Machine-learning estimates, not calculations

At the ML-estimated r²SCAN+rVV10 level, YbSi₂(112̄0) on top of Cs₂S₃(110) (remark: this method failed a lab check: work of separation) shows a work of separation of 0.6 J/m².
According to ML-estimated r²SCAN+rVV10, rock-salt NbN(100) on top of orthorhombic CaSnO₃(100) (remark: this method failed a lab check: work of separation) has a work of separation of 2.2 J/m².